Estimates only: a machine-learned model predicted what each named method would give, and no value below is a calculation or measurement. Some random noise has been added.

Modelling Ag(111) deposited over 7.5e14 N atoms per square centimetre on Fe2P-type Pd2Si(11-21) (remark: not checked against measurements) with ML-r2SCAN, one finds that the relaxed work of separation (cost per unit area of detaching the film, with the impurity on the more favourable face) is about 0.83 J/m2.
The ML-HSE06 result for the binding energy (drop in energy from two distant neutral defects to one neutral pair) of the nearest-neighbour pair of substitutional Hf and H at an interstitial site in germanium is about 1.35 eV.
With exchange and correlation described by ML-r2SCAN, the segregation energy per atom (most stable interface position minus a position inside the semiconductor) for Pt at an interstitial site in the interfacial region of Ga (α-gallium)/Si(111) (remark: an idealized interface) is -2.5 eV.
Here the segregation energy for an extra S atom between lattice sites at the junction of BaGe and Si(111) (remark: an idealized interface) is given by ML-r2SCAN as about -4.0 eV.
With exchange and correlation described by ML-HSE06, the stepwise interstitial binding energy for a dopant-vacancy complex of composition Al4V in silicon after capturing an extra Zr atom between lattice sites (remark: all defects neutral) is 1.21 eV.
Entry for the Be-on-Si substitution placed at the amorphous Al2Ti2O7-on-Si(001) interface (remark: an idealized interface; a learned potential made the glass): ML-r2SCAN segregation energy = -0.73 eV.
At the ML-HSE06 level, the defect-pair binding energy (all species neutral, positive for attraction) for a defect pair in SiGe, ordered as zinc blende (the real alloy is random) with one Cd atom in place of a host Ge atom next to Ru at a site normally held by Si is 0.35 eV.
In ML-r2SCAN+rVV10, the relaxed work of separation associated with an interface holding S at 0.36 monolayer coverage between Au(111) and X2 oxyorthosilicate-type Y2SiO5(-111) (remark: this method failed a lab check: a work of adhesion's change between two substrates) is 0.75 J/m².
The ML-HSE06 result for the pair binding energy (energy of the isolated neutral defects minus that of the neutral pair) of interstitial vanadium in the first coordination shell of a single Mn interstitial in Ge (Fd-3m) is about 2.46 eV.
Note on P occupying one O site as a nearest neighbour of a single Se atom replacing O in HfO2 (Pca21): binding energy (energy released when two neutral defects form a neutral pair) with ML-HSE06 is 1.3 eV.
